# Output of a DFT surrogate for known or invented materials (not simulated directly)

We ran ML-r2SCAN on MoMnRhPt (F-43m) and found that its electronic density of states at the Fermi level N(EF) is 0.577 per eV per atom.
We ran ML-r2SCAN on Ba2CuGa3 (P6_3/mmc, #194) and found that its electronic density of states at the Fermi level N(EF) is 0.491 per eV per atom.